ML estimates for real and hypothetical materials (not calculations)

With ML-r2SCAN+rVV10 with HSE06 band edges, we obtain for a substitutional C impurity at the S site (CS) in cubic SrS (strontium monosulfide) [Fm-3m] (remark: further charges may be stable) a (−/0) defect level above the top of the valence band of 2.42 eV. Calculations on a substitutional Al impurity at the Ti site (AlTi) in triclinic ordered CaZr0.5Ti0.5SiO5 [P-1] with ML-r2SCAN with HSE06 band edges (remark: further charges may be stable) yield a (−/0) defect level above the top of the valence band of 1.50 eV. Calculations on interstitial Sn (Sn(i)) in orthorhombic Ba2Sn [Pnma] with ML-DD-RSH-CAM (remark: further charges may be stable) yield a (−/0) defect level above the top of the valence band of 0.24 eV. With ML-r2SCAN with HSE06 band edges, we obtain for an Al-on-Sb antisite (AlSb) in orthorhombic AlCa3Sb3 [Pnma] (remark: further charges may be stable) a (−/0) defect level above the top of the valence band of 0.31 eV. With ML-r2SCAN with HSE06 band edges, we obtain for a substitutional Li impurity at the Cd site (LiCd) in monoclinic CdCu2S3SeSi [Cm] (remark: further charges may be stable) a (−/0) defect level above the top of the valence band of 0.11 eV. With ML-r2SCAN+rVV10 with HSE06 band edges, we obtain for interstitial Bi (Bi(i)) in orthorhombic Ba2Bi2Cd [Cmc2_1] (remark: further charges may be stable) a (−/0) defect level above the top of the valence band of 0.31 eV. With ML-r2SCAN with HSE06 band edges, we obtain for a substitutional N impurity at the O site (NO) in tetragonal Ba4Hf3O10 [I4/mmm] (remark: further charges may be stable) a (−/0) defect level above the top of the valence band of 2.01 eV. With ML-HSE06, we obtain for a substitutional Ti impurity at the Bi site (TiBi) in monoclinic BiB3O6 (BIBO) [P2_1/c] (remark: further charges may be stable) a (−/0) defect level above the top of the valence band of 4.05 eV. Calculations on interstitial H in AuAlTe2 [Ibam] with ML-HSE06 (remark: further charges may be stable) yield a (−/0) defect level above the top of the valence band of 1.16 eV. With ML-r2SCAN+rVV10 with HSE06 band edges, we obtain for a Te-on-Cd antisite (TeCd) in tetragonal ordered CdTe0.5S0.5 [I-42d] (remark: further charges may be stable) a (−/0) defect level above the top of the valence band of 1.50 eV. Calculations on a substitutional N impurity at the Se site (NSe) in hexagonal CdSe (cadmium(II) selenide) [P6_3mc] with ML-HSE06 (remark: further charges may be stable) yield a (−/0) defect level above the top of the valence band of 0.19 eV. With ML-r2SCAN with HSE06 band edges, we obtain for interstitial H in BaCu2O2 [I41/amd] (remark: further charges may be stable) a (−/0) defect level above the top of the valence band of 1.98 eV. With ML-HSE06, we obtain for a vacancy on the Bi sublattice (VBi) in rhombohedral Bi2SnTe4 [R-3m] (remark: further charges may be stable) a (−/0) defect level above the top of the valence band of 0.01 eV. With ML-HSE06, we obtain for a substitutional Ce impurity at the Sr site (CeSr) in triclinic P10Si7Sr [P1] (remark: further charges may be stable) a (−/0) defect level above the top of the valence band of 1.41 eV. Calculations on interstitial H (H(i)) in cubic Rb2PtCl6 (rubidium chloroplatinate) [Fm-3m] with ML-HSE06 (remark: further charges may be stable) yield a (−/0) defect level above the top of the valence band of 2.70 eV. With ML-r2SCAN with HSE06 band edges, we obtain for Mg on Er's site in Er2HfS5 [Pnma] (remark: further charges may be stable; 4f levels left out) a (−/0) defect level above the top of the valence band of 0.15 eV. With ML-HSE06, we obtain for Cu vacancy in BaCuSeCl [P4/nmm] (remark: further charges may be stable) a (−/0) defect level above the top of the valence band of 0.10 eV. Calculations on a substitutional F impurity at the Te site (FTe) in trigonal Bi3Br7Te [P3m1] with ML-DD-RSH-CAM (remark: further charges may be stable) yield a (−/0) defect level above the top of the valence band of 2.53 eV. Calculations on interstitial H in BaWTeO5F2 [P21/c] with ML-r2SCAN with HSE06 band edges (remark: further charges may be stable) yield a (−/0) defect level above the top of the valence band of 4.09 eV. Calculations on a substitutional N impurity at the O site (NO) in monoclinic Ca2O8Si3 [P2_1/c] with ML-HSE06 (remark: further charges may be stable) yield a (−/0) defect level above the top of the valence band of 2.41 eV. Calculations on a substitutional N impurity at the O site (NO) in hexagonal Dy2K2O9SiSr3 [P6_3mc] with ML-HSE06 (remark: further charges may be stable; 4f levels left out) yield a (−/0) defect level above the top of the valence band of 2.00 eV. Calculations on a substitutional O impurity at the S site (OS) in β-cuprous thiocyanate [P6_3mc] with ML-HSE06 (remark: further charges may be stable) yield a (−/0) defect level above the top of the valence band of 2.36 eV. Calculations on a substitutional Na impurity at the Sr site (NaSr) in cubic SrO (strontium monoxide) [Fm-3m] with ML-r2SCAN with HSE06 band edges (remark: further charges may be stable) yield a (−/0) defect level above the top of the valence band of 0.80 eV. Calculations on a substitutional C impurity at the N site (CN) in monoclinic Li3BN2 (lithium boronitride) [P2_1/c] with ML-HSE06 (remark: further charges may be stable) yield a (−/0) defect level above the top of the valence band of 1.71 eV.